Machine-learning estimates, not calculations

{"compound": "silicon", "system": "(Cu_i–Mn_i) defect complex", "method": "surrogate HSE", "remark": "shallow levels aren't counted", "(2+/+) CTL above the VBM [eV]": 0.52}
{"compound": "orthorhombic hafnium oxide", "space_group": "Pca21, orthorhombic", "system": "(Sn_Hf–V_O) defect complex", "method": "ML-estimated HSE", "remark": "shallow levels aren't counted", "(0/-) CTL above the VBM [eV]": 4.76}
{"compound": "alpha-Al2O3", "space_group": "R-3c", "system": "Fe on Al's site next to La on Al's site", "method": "ML-estimated HSE", "remark": "shallow levels aren't counted", "(2+/+) CTL above the VBM [eV]": 0.59}
{"compound": "aluminum nitride", "system": "(Be_Al–Cr_i) defect complex", "method": "ML-estimated HSE", "remark": "shallow levels aren't counted", "(2+/+) CTL above the VBM [eV]": 0.95}
{"compound": "magnesium oxide", "system": "(Al_Mg–In_Mg) defect complex", "method": "estimated HSE", "remark": "shallow levels aren't counted", "(2+/+) CTL above the VBM [eV]": 5.63}
{"compound": "cubic diamond (carbon)", "system": "(S_C–Cu_i) defect complex", "method": "ML-predicted HSE", "remark": "shallow levels aren't counted", "(0/-) CTL above the VBM [eV]": 4.47}
{"compound": "beta-gallium oxide", "system": "(C_O–P_O) defect complex", "method": "estimated HSE", "remark": "shallow levels aren't counted", "(3+/+) CTL above the VBM [eV]": 2.36}
{"compound": "gallium nitride", "system": "pair made of a phosphorus substitutional on nitrogen and a vanadium interstitial", "method": "estimated HSE", "remark": "shallow levels aren't counted", "(3+/2+) CTL above the VBM [eV]": 1.33}